Machine-learning estimates, not calculations

## c-Si, Au_Si-Co_i pair
estimated HSE06 results
fixed-charge binding energy for Au_Si(-1) + Co_i(+1) → Au_Si–Co_i(0): 1.04 eV

## α-GaN, Br_N-Li_i complex
ML-predicted HSE06 results
fixed-charge binding energy for Br_N(+2) + Li_i(+1) → Br_N–Li_i(+3): -0.78 eV

## monoclinic HfO2 (P21/c), single N atom replacing O and Cd on the Hf sublattice on neighbouring sites
ML-HSE06 results
energy released by the reaction Cd_Hf(-2) + N_O(-1) → Cd_Hf–N_O(-3): -0.54 eV

## 3C-SiC, complex of Ga on the C site and Sb substituting for Si
surrogate HSE06 results
binding energy for Ga_C(-1) + Sb_Si(+1) → Ga_C–Sb_Si(0): 0.65 eV

## baddeleyite (ZrO2), complex of calcium replacing a zirconium atom and a S_O substitution
ML-HSE06 results
binding energy (positive if they attract) (Ca_Zr(-2) + S_O(+4) → Ca_Zr–S_O(+2)): 2.45 eV

## low quartz (SiO2), substitutional hafnium on the silicon sublattice next to a Cr_i interstitial
estimated HSE06 results
pair binding energy (Hf_Si(0) + Cr_i(+2) → Hf_Si–Cr_i(+2)): 0.35 eV

## HfZrO4 (Pc), I_O-Zn_Hf complex, an ordered alloy
ML-estimated HSE06 results
binding energy of the +1 complex: 2.89 eV

## InGaZnO4 (P2/m), Ag on In's site next to a vacancy of O, an ordered alloy
estimated HSE06 results
binding energy (positive if they attract) (Ag_In(-2) + v_O(+2) → Ag_In–v_O(0)): 1.95 eV

## cubic Sc2O3 (Ia-3), W on Sc's site next to Zr on Sc's site
ML-HSE06 results
binding energy associated with W_Sc(-1) + Zr_Sc(0) → W_Sc–Zr_Sc(-1): 0.75 eV

## rhombohedral perovskite LaAlO3, Br on the O sublattice with Ge substituting for La as its nearest neighbour
surrogate HSE06 results
equilibrium binding energy at the valence band's top: 0.53 eV

## zinc-blende GaSb (F-43m), substitutional Re on the Ga sublattice next to Zn substituting for Ga
ML-estimated HSE06 results
binding energy (positive if they attract) (between neutral defects): 0.55 eV

## bixbyite In2O3, nearest-neighbor pair of an In vacancy and Be in place of one In atom
surrogate HSE06 results
binding energy associated with Be_In(-1) + v_In(0) → Be_In–v_In(-1): 0.62 eV